Machine-learning estimates, not calculations

estimated HSE06 gives Ba on the Hf sublattice and one Hf atom in place of a host O atom side by side in HfO2 in Pca21 a fixed-charge binding energy for Ba_Hf(-2) + Hf_O(+1) → Ba_Hf–Hf_O(-1) of 1.52 eV.